## CaZnF4 [I41/a], (001) surface, from the bulk band edges
ML-HSE06 results
valence band maximum below the vacuum level: 10.33 eV

## SrLaZn$_{10}$ [Pmmm, No. 47]
ML-r2SCAN results
estimated E$_{gap}$: 0.00 eV

## Pmmn Cu3Al(001) on Pm-3m LaZn(110)
ML-r²SCAN+rVV10 results
remark: this method failed a lab check
ideal work of separation: 2.50 J m-2

## amorphous Bi52Te48 oxide
ML-r²SCAN with HSE06's shift results
remark: a learned potential made the glass; this method failed a lab check
estimated optical band gap E$_g$ from the Tauc plot: 3.46 eV

## TlAcMn2O6 [Imm2]
ML-r²SCAN+U results
estimated E$_{gap}$: 0.00 eV

## Mg$_3$SbP(11-20) slab [R3m, No. 160], from the bulk band edges
ML-r²SCAN+rVV10 results
valence band maximum below the vacuum level: 4.48 eV

## manganese gallium sulfide [P2$_1$/m, No. 11]
ML-r²SCAN and r²SCAN+rVV10 results
static dielectric constant: 9.6

## CoAuSn4 [P4/mmm]
ML-r2SCAN results
plasma frequency ω$_p$: 4.80 eV

## AuInSiS$_4$ [I-4, No. 82]
ML-r²SCAN+rVV10 results
isotopically pure average lattice thermal conductivity at 300 K (r2SCAN, BTE): 0.78 W/(m·K)

## Sr$_5$Bi$_2$Se$_2$S$_6$ [P-3m1, No. 164], absolute temperature 300 K
ML-r²SCAN+rVV10 results
lattice contribution to thermal conductivity in the isotopically pure limit: 2.94 W/(m·K)

## Ta$_4$Al$_4$Sn$_7$Ge [P6$_3$/mmc, No. 194]
ML-r2SCAN results
ΔE$_f$: 0.01 eV atom⁻¹

## copper(I) gallium oxide [R-3m, No. 166], $\mathrm{Co_{Cu}}$
ML-HSE06 results
remark: further charges may be stable
transition level ε(+1/0) measured from the VBM: 0.78 eV

## Al$_x$Ga$_{1-x}$As (x = 0.3125)–Al$_x$Ga$_{1-x}$As (x = 0.6875) heterointerface, (001) orientation, at the in-plane lattice constant of GaAs
ML-HSE06 + SOC results
remark: this method failed a lab check
E$_c$(Al$_{0.6875}$Ga$_{0.3125}$As) - E$_c$(Al$_{0.3125}$Ga$_{0.6875}$As): 0.02 eV

## SiO2–SrO–Ta2O5 glass (86.3 mol% SiO2, 12.2 mol% SrO, 1.5 mol% Ta2O5)
ML-r2SCAN results
remark: a learned potential made the glass
energy of formation (E$_{form}$): -2.97 eV atom⁻¹

## C$_5$H$_5$AgIN$_3$O$_3$ [P2$_1$2$_1$2, No. 18], $\mathrm{F_{O}}$
ML-r²SCAN+rVV10 with HSE06 band edges results
remark: further charges may be stable
transition level ε(+1/0) measured from the VBM: 0.42 eV

## amorphous Ti$_{23.3}$Zr$_{10}$O$_{66.7}$
ML-r²SCAN with HSE06's shift results
remark: a learned potential made the glass; this method failed a lab check
estimated optical band gap E$_g$ from the Tauc plot: 4.11 eV